About these data: all values are estimated by a machine-learned model of the named method and are neither calculated nor measured. Some random noise has been added.

ML-estimated r2SCAN puts the impurity-modified work of separation for the TiN(001)/rutile-type TiO2(100) interface with Cl at a dose of 1.4e15 cm^-2 (remark: not checked against measurements) at 0.0 J/m².
The short answer is that the ML-estimated HSE06 binding energy (cost of moving the two defects far apart, all species neutral) for the nearest-neighbour configuration of Pt on a host lattice site and Cr at an interstitial site in germanium is 1.7 eV.
For one Pd atom in place of a host Si atom immediately neighbouring one Hf atom in place of a host Si atom in SiGe, ordered as zinc blende (the real alloy is random), the pair binding strength (energy by which the neutral pair lies below its separate neutral constituents) at the ML-estimated HSE06 level of theory is 0.86 eV.
The ML-estimated HSE06 data give the neutral-pair binding energy (positive when the pair is more stable than its separate neutral parts) for an extra Mn atom between lattice sites with substitutional Re on the Si site as its nearest neighbour in SiGe as about 2.32 eV.
ML-estimated HSE06 | the nearest-neighbour configuration of F at a site normally held by Ge and the W_Si substitutional defect in SiGe (F-43m) | association energy (energy released on pairing, with all species neutral) | about 2.8 eV
Evaluating the interstitial trapping energy for interstitial Mn held at a dopant-vacancy complex of composition N4V in Ge (remark: all defects neutral) with ML-estimated HSE06 gives 1.15 eV.
The segregation energy (energy change on moving the dopant from inside the semiconductor to its most stable interface site) for Bi at a site normally held by Si placed at the Cr (bcc)-on-Si(111) interface (remark: an idealized interface), according to ML-estimated r2SCAN, is -0.8 eV.
The pair binding strength (energy by which the neutral pair lies below its separate neutral constituents) for Te on the O sublattice as a nearest neighbour of one As atom in place of a host O atom in monoclinic HfO2, according to ML-estimated HSE06, is 1.6 eV.
For one W atom in place of a host Ca atom and F at an interstitial site in adjacent positions in the CaF2 lattice, the pair binding energy (neutral charge states, negative if unbound) at the ML-estimated HSE06 level of theory is 7.3 eV.
For vanadium at an interstitial site at the V3Si/Si(110) interface (remark: an idealized interface), the dopant segregation energy at the ML-estimated r2SCAN level of theory is -2.5 eV.
As for the Li(110)/wurtzite-type ZnO(10-10) boundary decorated with B at 0.58 monolayer coverage (remark: not checked against measurements), the relaxed adhesion energy (work per area to split the interface, minimized over which surface keeps the impurity) with ML-estimated r2SCAN comes out at about 1.72 J/m².
The ML-estimated HSE06 prediction for the binding energy of interstitial Hf and Be substituting for Ga in adjacent positions in the GaN (P63mc) lattice (remark: all defects neutral) is 4.4 eV.
We consider the nearest-neighbour pair of C occupying one Se site and one Zn atom adsorbed on the sheet in monolayer MoSe2, for which the ML-estimated HSE06 binding energy (cost of moving the two defects far apart, all species neutral) is 2.50 eV.
The ML-estimated r2SCAN number for the interfacial segregation energy of one Ti atom in an interstitial position located at the Si(111)/TiPt3 (relaxed from COD 1539263) boundary (remark: an idealized interface) is about -2.3 eV.
Applied to Re occupying one C site in the first coordination shell of the Co_i defect in diamond (remark: all defects neutral), ML-estimated HSE06 gives the defect-defect binding energy as 5.0 eV.
The ML-estimated r2SCAN+rVV10 result for the relaxed work of separation (impurity left on the energetically preferred surface) of NaCl(110) (rock salt structure) coated with Mo(110), with 1.4e15 atoms/cm² of Cl at the boundary (remark: this method failed a lab check: a work of adhesion's change between two substrates) is 0.4 J/m².
